{"formula": "Nb(PF6)F4", "sg": "P-1", "xc": "ML-HSE06", "estimated VBM–CBM gap [eV]": 7.2}
{"formula": "Mg5In6Sn intermetallic", "sg": "Immm", "xc": "ML-HSE06", "estimated VBM–CBM gap [eV]": 0.0}
{"formula": "Cu2GeS4Sr", "sg": "P3_121", "xc": "ML-HSE06", "estimated VBM–CBM gap [eV]": 2.4}
{"formula": "Ta2Hg3S8", "sg": "Pbam", "xc": "ML-HSE06", "estimated VBM–CBM gap [eV]": 1.7}
{"formula": "strontium silver copper sulfide (Sr9Ag2Cu4S14)", "sg": "C2/m", "xc": "ML-DD-r²SCANH with spin-orbit coupling", "estimated VBM–CBM gap [eV]": 1.2}
{"formula": "CrNbO4", "sg": "Pbcn", "xc": "ML-HSE06", "estimated VBM–CBM gap [eV]": 3.4}
{"formula": "K2GdF5", "sg": "Pnma", "xc": "ML-HSE06", "estimated VBM–CBM gap [eV]": 9.1}
{"formula": "yttrium tin fluoride (YSnF7)", "sg": "P2_1/c", "xc": "ML-HSE06", "estimated VBM–CBM gap [eV]": 7.7}
{"formula": "Cs5Se2I", "sg": "I4/mcm", "xc": "ML-HSE06", "estimated VBM–CBM gap [eV]": 2.5}
{"formula": "GeO4SnTl4", "sg": "C2/m", "xc": "ML-G0W0 with spin-orbit coupling", "estimated VBM–CBM gap [eV]": 1.2}
{"formula": "calcium plumbate", "sg": "Pbam", "xc": "ML-PBE0", "estimated VBM–CBM gap [eV]": 3.7}
{"formula": "Ca2Pd4Sb3Te", "sg": "P4/nmm", "xc": "ML-HSE06", "estimated VBM–CBM gap [eV]": 0.0}
{"formula": "Sr24Ca7CdO32", "sg": "R3m", "xc": "ML-PBE0", "estimated VBM–CBM gap [eV]": 5.3}
{"formula": "Br2Cl2K2Mg", "sg": "I4/mmm", "xc": "ML-HSE06", "estimated VBM–CBM gap [eV]": 5.6}
{"formula": "Hg6Se3I4Br2", "sg": "I4/mmm", "xc": "ML-DD-RSH-CAM with spin-orbit coupling", "estimated VBM–CBM gap [eV]": 2.6}
{"formula": "yttrium lithium copper fluoride (YLi2CuF8)", "sg": "P-1", "xc": "ML-HSE06", "estimated VBM–CBM gap [eV]": 3.3}
{"formula": "Sr2SeBr2", "sg": "R-3m", "xc": "ML-HSE06", "estimated VBM–CBM gap [eV]": 4.2}
{"formula": "sodium lithium iron fluoride (NaLi2FeF6)", "sg": "R3", "xc": "ML-HSE06", "estimated VBM–CBM gap [eV]": 5.2}
{"formula": "Cd3MgMn4S16Zn8", "sg": "Pma2", "xc": "ML-DD-RSH-CAM with spin-orbit coupling", "estimated VBM–CBM gap [eV]": 3.7}
{"formula": "magnesium zinc mercury oxide (Mg3Zn13HgO17)", "sg": "P-6", "xc": "ML-HSE06", "estimated VBM–CBM gap [eV]": 2.1}
{"formula": "Cs2O7P2Zn", "sg": "P4_2/mnm", "xc": "ML-HSE06", "estimated VBM–CBM gap [eV]": 6.1}
{"formula": "GeLa2MoO8", "sg": "I-4", "xc": "ML-HSE06", "estimated VBM–CBM gap [eV]": 4.0}
{"formula": "Fe12Sb7Se22TaTe3", "sg": "Cc", "xc": "ML-GW (G₀W₀@r²SCAN)", "estimated VBM–CBM gap [eV]": 0.6}
{"formula": "AgGeRbS4Sr", "sg": "I-4", "xc": "ML-HSE06", "estimated VBM–CBM gap [eV]": 2.6}
{"formula": "AcHO4SeY2", "sg": "R-3m", "xc": "ML-G0W0 with spin-orbit coupling", "estimated VBM–CBM gap [eV]": 3.9}
{"formula": "rubidium selenide (RbSe2)", "sg": "Cmc2_1", "xc": "ML-HSE06", "estimated VBM–CBM gap [eV]": 1.5}
{"formula": "Bi2O12SiW3", "sg": "Cmce", "xc": "ML-G0W0 with spin-orbit coupling", "estimated VBM–CBM gap [eV]": 1.0}
{"formula": "lithium indium iodide (Li2InI3)", "sg": "Cmcm", "xc": "ML-HSE06", "estimated VBM–CBM gap [eV]": 3.1}
{"formula": "calcium indium vanadium oxide (Ca2InVO6)", "sg": "P2_1/c", "xc": "ML-HSE06", "estimated VBM–CBM gap [eV]": 3.3}
{"formula": "Rb3TeF", "sg": "Pm-3m", "xc": "ML-G0W0 with spin-orbit coupling", "estimated VBM–CBM gap [eV]": 4.0}
{"formula": "Al5Cd2LiPo10", "sg": "P1", "xc": "ML-HSE06", "estimated VBM–CBM gap [eV]": 1.5}
{"formula": "Br4Ge4I10LaNa3", "sg": "R3m", "xc": "ML-DD-RSH-CAM with spin-orbit coupling", "estimated VBM–CBM gap [eV]": 2.7}